Learned estimates of DFT results for materials that may not exist.

HfRu(111)/NdCuS₂(001) Schottky contact, lattice match 2 by ML-r2SCAN+rVV10 with HSE06 band edges (remark: this method failed a lab check; 4f levels left out) → electron barrier height 0.74 eV
ScNi₂(100)/Cu₂HgGeS₄(001) Schottky contact by ML-r2SCAN+rVV10 with HSE06 band edges (remark: this method failed a lab check) → electron barrier height 0.48 eV
Fm-3m ZrB12(100) on Fm-3m MgO(100) by ML-r2SCAN+rVV10 with HSE06 band edges (remark: this method failed a lab check) → electron barrier height 2.69 eV
TiAl₃(112)/InSb(110) Schottky contact by ML-r2SCAN+rVV10 with HSE06 band edges (remark: this method failed a lab check) → electron barrier height -0.23 eV
Ag(111)/CuGaS₂(103) Schottky contact by ML-r2SCAN+rVV10 with HSE06 band edges (remark: this method failed a lab check) → electron barrier height 1.34 eV
P-6m2 WC(11-20) on P-3m1 CaZn2P2(0001) by ML-r2SCAN+rVV10 with HSE06 band edges (remark: this method failed a lab check) → electron barrier height 0.71 eV
Pbam Ru5Si3(010) on Fm-3m SrF2(111), fit 2 by ML-r2SCAN+rVV10 with HSE06 band edges (remark: this method failed a lab check) → electron barrier height 3.14 eV
Al(111)/CuSbS₂(001) Schottky contact by ML-r2SCAN+rVV10 with HSE06 band edges (remark: this method failed a lab check) → electron barrier height 0.55 eV
TiSi₂(010) [Fddd]/Mg₃BN₃(10-10) Schottky contact by ML-r2SCAN+rVV10 with HSE06 band edges (remark: this method failed a lab check) → electron barrier height 0.66 eV
P4/mmm MnPt(101) on P21/c BaO2H2(001) by ML-r2SCAN+rVV10 with HSE06 band edges (remark: this method failed a lab check) → electron barrier height 2.74 eV
Hf₃Te₂(001)/SrS(100) Schottky contact by ML-r2SCAN+rVV10 with HSE06 band edges (remark: this method failed a lab check) → electron barrier height 2.32 eV
Hf(0001)/TiO₂(112) [I4₁/amd] Schottky contact by ML-r2SCAN+rVV10 with HSE06 band edges (remark: this method failed a lab check) → electron barrier height 0.11 eV